Calculated results with some random noise added

crystal; symmetry; system; theory; remark; result
diamond; -; Al-on-C substitution next to P substituting for C; approximate HSE06; -; binding energy (positive if they attract) (Al_C(-1) + P_C(+1) → Al_C–P_C(0)) -0.46 eV
bixbyite In2O3; Ia-3; Si_In-Ti_In pair; approximate HSE06; -; defect-pair binding energy for Si_In(+1) + Ti_In(+1) + h⁺ → Si_In–Ti_In(+3) 0.39 eV
wurtzite GaN; -; Zn at a site normally held by Ga with one Mn atom in place of a host Ga atom as its nearest neighbour; approximate HSE06; -; -1/-2 level, VBM-referenced 2.05 eV
diamond cubic Si; Fd-3m; O interstitial immediately neighbouring interstitial N; approximate HSE06; -; binding energy when E_F lies at the valence band's top 1.6 eV
wurtzite AlN; -; nearest-neighbour configuration of a single Ga atom replacing Al and Li substituting for Al; approximate HSE06; -; +1/0 transition level relative to the CBM (downward) 5.24 eV
SiGe, ordered as zinc blende (the real alloy is random); -; O interstitial beside a Si vacancy; approximate HSE06; v_Si–O_i(0) can rearrange into a lower defect; binding energy of the neutral pair 1.16 eV
Y3Al5O12; Ia-3d; interstitial Ni diffusion, garnet, charge 0; approximate r2SCAN; -; migration energy (in all three dimensions) 0.39 eV
hafnon, HfSiO4; -; nearest-neighbor pair of a H_i interstitial and a N atom occupying an O site; approximate HSE06; -; thermodynamic charge transition level (+2/0) from the valence band 1.31 eV
Hf0.5Zr0.5O2 in hafnia's polar orthorhombic form, with Hf and Zr in alternate (001) planes; -; C on the O sublattice as a nearest neighbour of one Y atom in place of a host Zr atom; approximate HSE06; "C_O–Y_Zr(+5) has rearranged away from the named sites; C_O–Y_Zr(+5) may not be converged; the host may rearrange around C_O–Y_Zr(+3)"; transition level above valence band (+5/+3) 2.46 eV
germanium; -; nearest-neighbour pair of C substituting for Ge and a single Ge vacancy; approximate HSE06; -; equilibrium binding energy at the conduction band's bottom 0.03 eV
monoclinic HfO2; -; O interstitial and an interstitial H atom on neighbouring sites; approximate HSE06; -; binding energy at E_F = mid-gap 1.38 eV
baddeleyite (ZrO2); -; Hf atom occupying a Zr site paired with a Ti_Zr substitution; approximate HSE06; -; fixed-charge binding energy (q = 0) 0 eV
Co; P63/mmc; W_Co–V_Co complex, hcp; approximate r2SCAN; -; kinetic barrier to long-range diffusion (in all three dimensions) 0.98 eV
α-quartz SiO2; -; complex of a N_O substitution and a Li_i interstitial; approximate HSE06; -; association energy for N_O(-1) + Li_i(+1) → N_O–Li_i(0) 1.7 eV
WSe2; P63/mmc; interstitially diffusing Ti with charge +1, bulk 2H, unpaired electrons: 3; approximate r2SCAN; -; migration barrier (within the (0 0 1) plane) 1.16 eV
4H-SiC; -; one S atom in place of a host C atom and S at a site normally held by C on neighbouring sites; approximate HSE06; -; pair binding energy at total charge +3 -0.7 eV
wurtzite ZnO; P63mc; H interstitial beside Cu at a Zn site; approximate HSE06; -; pair binding energy at total charge +1 0.47 eV
β-Ga2O3; -; Mg at a site normally held by Ga as a nearest neighbour of a single Si atom replacing Ga; approximate HSE06; -; thermodynamic charge transition level (+1/0) from the valence band 0.46 eV
wurtzite BeO; -; interstitial H adjacent to a vacancy left by a missing Be atom; approximate HSE06; -; binding energy at E_F = the valence band's top 0.73 eV
rhombohedral LaAlO3; -; Sr_La-V_O complex; approximate HSE06; -; +1/0 thermodynamic level (from VBM) 3.84 eV
α-Al2O3; R-3c; La on Al's site next to Ti on Al's site; approximate HSE06; -; ε(-1/-2) referenced to the valence band edge 7.72 eV
sinoite (Si2N2O); -; F_O-P_Si pair; approximate HSE06; -; 0/-2 thermodynamic level below the CBM 1.36 eV
SrTiO3; -; +2 state of the Ni interstitial, tetragonal; approximate r2SCAN; "At the highest saddle the closed shell isn't the lowest electronic state; If the spin changes on the way, to 2 unpaired electrons, the barrier in r2SCAN could be as low as 1.77 eV; If the spin changes on the way, to 2 unpaired electrons, the barrier in HSE06 could be as low as 1.78 eV"; rate-limiting migration barrier (in all three dimensions) 2.69 eV
TaC; Fm-3m; Nb migration by the vacancy mechanism, rock-salt, on Ta's site, paired with a vacancy of Ta; approximate r2SCAN; -; kinetic barrier to long-range diffusion (in all three dimensions) 5.4 eV
cubic Y2O3; -; F_O-Si_Y pair; approximate HSE06; -; CBM-referenced depth of ε(+3/+2) 4.83 eV
zinc-blende ZnS; -; vacancy-assisted Na on Zn sites (with V_Zn) carrying total charge -3; approximate r2SCAN; "The guest and the vacancy have formal charges of one sign, so they may repel, and be kept together only by the definition; In r2SCAN a form with the empty site further from the guest, or the host further rearranged, lies up to 0.3 eV below the lowest compact form; The r2SCAN search in 216 sites also met a path whose top is at only about 0.9 eV"; kinetic barrier to long-range diffusion (in all three dimensions) 1.58 eV
ZrSiO4; I41/amd; single O vacancy with the P-on-Si substitution as its nearest neighbour; approximate HSE06; -; +3/+1 level relative to the VBM 2.31 eV
Sc2O3; Ia-3; vacancy-mediated Be diffusion, bixbyite, on Sc's site, paired with a vacancy of Sc, charge -4; approximate r2SCAN; The guest and the vacancy have formal charges of one sign, so they may repel, and be kept together only by the definition; long-range migration barrier (in all three dimensions) 2.27 eV
β-Si3N4; P63/m; Si replacing a N atom; approximate HSE06; -; thermodynamic charge transition level (+1/-1) from the valence band 3.61 eV
YF3; Pnma; Cu_int carrying total charge +2, orthorhombic, unpaired electrons: 1; approximate HSE06; -; hopping barrier for long-range diffusion (along [0 1 0]) 1.03 eV
cubic BN; -; C on B's site next to interstitial H; approximate HSE06; -; complex binding energy, C_B(-1) + H_i(-1) → C_B–H_i(-2) 1.95 eV
hexagonal La2O3; -; interstitially diffusing Ge [0]; approximate r2SCAN; The lowest form's or the saddle's largest moves, in the smaller cell and then in HSE06, add up to over 0.8 Å, so HSE06's value is less sure; kinetic barrier to long-range diffusion (within the (0 0 1) plane) 0.83 eV